monoclinic ZrBi<sub>2</sub>ReO<sub>8</sub> (P2/m)
functional: ML-r²SCAN
longitudinal wave velocity: 4.73 km s⁻¹

SrMg3Ir2 (P6/mmm)
functional: ML-r²SCAN
longitudinal wave velocity: 4.18 km s⁻¹

trigonal PdAl<sub>5</sub> (P-3m1)
functional: ML-r²SCAN
longitudinal wave velocity: 6.40 km s⁻¹

WTaV2O6 (P1)
functional: ML-r²SCAN+U
longitudinal wave velocity: 6.01 km s⁻¹

monoclinic Sc<sub>5</sub>ClS<sub>5</sub> (C2/m)
functional: ML-r²SCAN
longitudinal wave velocity: 6.76 km s⁻¹

tetragonal Ba<sub>4</sub>Mg<sub>3</sub>Au (P4/mmm)
functional: ML-r²SCAN
longitudinal wave velocity: 2.74 km s⁻¹

monoclinic Au<sub>2</sub>GaSi<sub>2</sub> (P2<sub>1</sub>/m)
functional: ML-r²SCAN
longitudinal wave velocity: 3.75 km s⁻¹

Sc4Ti2ZnB3Pt9 (No. 12)
functional: ML-r²SCAN
longitudinal wave velocity: 4.83 km s⁻¹